Within ML-r²SCAN+rVV10, amorphous germanium-selenium-sulfur (12 at.% Ge, 19 at.% Se and 69 at.% S) (remark: a learned potential made the glass) is found to have an energy of formation ΔEf of -0.04 eV per atom. VFe₂Rh (F4̄3m, cubic) was studied in ML-r2SCAN meta-GGA, where its plasma frequency ωp equals 3.79 eV. Within ML-r2SCAN meta-GGA, Ba₈SSe₇ (F4̄3m, cubic) (remark: without LO-TO splitting) is found to have a highest optical phonon frequency at Γ of 160 cm-1. the TiN(110)/monolayer GaTe contact was studied in ML-r²SCAN+rVV10, where its work of adhesion W_adh for rigid separation equals 1.06 J/m2. Within ML-r²SCAN+rVV10 with HSE06 band edges, the Nd₂O₂Te(103) (I4/mmm)/In₂O₃(100) (Ia3̄) heterojunction (remark: 4f levels left out) is found to have a barrier height for holes going from Nd₂O₂Te to In₂O₃ of 2.58 eV. Within ML-DD-RSH-CAM, copper-site cadmium in copper(II) stannate (R3̄, rhombohedral) (remark: further charges may be stable) is found to have a (0/−1) charge transition level above the VBM of 3.88 eV. a (111)-oriented HfSnAl₂ surface (P4/mmm, tetragonal) was studied in ML-r²SCAN+rVV10, where its specific surface energy equals 0.85 J/m2. Within ML-r²SCAN+rVV10, amorphous Si85P11Bi4 oxide (remark: a learned potential made the glass) is found to have an energy of formation ΔEf of -2.84 eV per atom. Within ML-r2SCAN meta-GGA, AuLuO3 (Pnma) is found to have an αV/3 at 300 K of 6.1 ×10⁻⁶ K⁻¹. Within ML-r2SCAN meta-GGA, the (0001) surface of Ag2IrF6 (P-3m1) (from the bulk band edges) is found to have an ionisation energy of 6.87 eV. Within ML-r2SCAN meta-GGA, amorphous Zr17Sb31Se40Te12 (remark: a learned potential made the glass) is found to have an εs of 29.5. Pnma SrNbO3(100) on P42/mnm CoF2(100) was studied in ML-r²SCAN+rVV10 (remark: this method failed a lab check), where its work of separation W_sep equals 2.20 J/m2. Within ML-r²SCAN with HSE06 band edges, interstitial Ni in Al2Mo3O12 (Pbcn) (remark: further charges may be stable) is found to have a (0/−1) charge transition level above the VBM of 5.05 eV. amorphous B-Al-Si-Ca-O (cation ratio B:Al:Si:Ca = 56:17:15:12) was studied in ML-r²SCAN+rVV10 (remark: a learned potential made the glass), where its E equals 52.4 GPa. a (102)-oriented Ca₃Zn₂Ga₂AsCl₉ surface (I4̄2d, tetragonal) was studied in ML-r2SCAN meta-GGA, where its specific surface energy equals 0.23 J/m2. Within ML-r2SCAN meta-GGA, SmTl₂Sb₆Te₂Ru₄ (P4mm, tetragonal) is found to have a modulus of elasticity in shear of 39.3 GPa. Within ML-r2SCAN meta-GGA, a (110)-oriented PdCr₂O₆ surface (Pnnm, orthorhombic) is found to have an ionisation energy of 6.99 eV. Within ML-r²SCAN+rVV10, CdMnAl₄S₈ (P4̄, tetragonal) (at T = 300 K) is found to have a κL (isotopically pure) of 7.0 W m⁻¹ K⁻¹. Within ML-r2SCAN meta-GGA, H in Au at 800 K is found to have an intergranular segregation free energy of -0.12 eV. a (010)-oriented Fe₁₃Au₂ surface (P1̄, triclinic) was studied in ML-r2SCAN meta-GGA, where its work function φ equals 4.56 eV. Within an ML model of a dielectric-dependent hybrid + spin-orbit coupling, the β-Al₁.₂₅In₀.₂₅Ga₀.₅O₃/β-Ga₁.₇₅Al₀.₂₅O₃ heterojunction grown on β-Al₀.₇₅In₀.₅Ga₀.₇₅O₃(010) (remark: this method failed a lab check) is found to have a barrier height for electrons going from β-Al₁.₂₅In₀.₂₅Ga₀.₅O₃ to β-Al₀.₂₅Ga₁.₇₅O₃ of -0.50 eV. Within ML-r2SCAN meta-GGA, SrSn(BO3)2 (R-3) is found to have an αV/3 at 300 K of 5.0 ×10⁻⁶ K⁻¹. the a-SiO₂/a-HfO₂ heterostructure with a ternary oxide interlayer of 75 cation% Cs and 25 cation% Tc was studied in ML-r2SCAN meta-GGA (remark: a learned potential made the glass; this method failed a lab check; the HfO2 is largely crystalline), where its gate threshold voltage shift equals -1.576 V. A neutral oxygen vacancy in K₂Co₂O₃ (C2/m, monoclinic) (in the oxygen-rich limit) was studied in ML-r2SCAN meta-GGA, where its formation energy equals 4.21 eV.